Estimated by a model fitted to DFT

| formula | space group | case | theory | remark | result |
|---|---|---|---|---|---|
| cubic Y2O3 | Ia-3, No. 206 | defect pair of boron substituting for yttrium and carbon substituting for oxygen | ML-estimated HSE06 | - | E_bind (neutral pair from neutral constituents, > 0 is attractive) 2.06 eV |
| 4H-SiC | - | defect pair of titanium substituting for silicon and vanadium substituting for silicon | ML-HSE06 | - | E_bind (neutral pair from neutral constituents, > 0 is attractive) 0.21 eV |
| rhombohedral LaAlO3 | - | defect pair of beryllium substituting for aluminum and silicon substituting for lanthanum | ML-HSE06 | shallow levels aren't counted | transition level ε(+2/+3) measured from the VBM 0.28 eV |
| wurtzite AlN | P63mc | Ga on Al's site next to interstitial Cl | surrogate HSE06 | shallow levels aren't counted | transition level ε(-1/0) measured down from the CBM 2.39 eV |
| bixbyite In2O3 | - | defect pair of beryllium substituting for indium and germanium substituting for indium | ML-estimated HSE06 | shallow levels aren't counted | transition level ε(0/+1) measured from the VBM 0.96 eV |
| beta-Si3N4 | - | defect pair of lithium substituting for silicon and a silicon-on-nitrogen antisite defect | surrogate HSE06 | - | E_bind ((Li_Si-Si_N)^{-2} formed from Li_Si^{-3} + Si_N^{+1}, > 0 is attractive) 2.97 eV |
| 2H-MoS2 | P63/mmc, No. 194 | defect pair of lithium substituting for molybdenum and titanium substituting for molybdenum | surrogate HSE06 | shallow levels aren't counted | transition level ε(-2/-1) measured from the VBM 0.69 eV |
| HfZrO4 | Pc, No. 7 | defect pair of aluminum substituting for hafnium and boron substituting for zirconium, ordered alloy structure | ML-estimated HSE06 | shallow levels aren't counted | transition level ε(-2/0) measured from the VBM 1.51 eV |
| wurtzite ZnO | - | defect pair of sodium substituting for zinc and a nitrogen interstitial | ML-HSE06 | - | E_bind ((Na_Zn-N_i)^{-1} formed from Na_Zn^{-1} + N_i^{0}, > 0 is attractive) 0.39 eV |
| zinc-blende GaSb | F-43m, No. 216 | interstitial platinum (Pt_i) diffusion, net charge 0 | surrogate HSE06 | - | migration barrier 0.48 eV |
| rutile GeO2 | - | defect pair of iron substituting for germanium and a fluorine interstitial | ML-HSE06 | shallow levels aren't counted | transition level ε(-2/-1) measured from the VBM 2.21 eV |
| bulk 2H-WS2 | P63/mmc, No. 194 | interstitial vanadium diffusion, doubly positive | ML-estimated HSE06 | - | migration barrier 1.3 eV |
| hexagonal GaN | - | defect pair of lithium substituting for gallium and a gallium interstitial | ML-estimated HSE06 | - | E_bind ((Li_Ga-Ga_i)^{+1} formed from Li_Ga^{-2} + Ga_i^{+3}, > 0 is attractive) 5.58 eV |
| monoclinic ZrO2 | P21/c, No. 14 | defect pair of the zirconium vacancy and the zirconium vacancy | ML-estimated HSE06 | - | E_bind (neutral pair from neutral constituents, > 0 is attractive) 1.06 eV |
| alpha-BeO | - | defect pair of lithium substituting for beryllium and an iron interstitial | ML-HSE06 | - | E_bind (Fermi level at the conduction band minimum, > 0 is attractive) -0.7 eV |
| 2H-WSe2 | P63/mmc, No. 194 | defect pair of sulfur substituting for selenium and the tungsten vacancy | ML-predicted HSE06 | - | E_bind (Fermi level at the conduction band minimum, > 0 is attractive) 0.31 eV |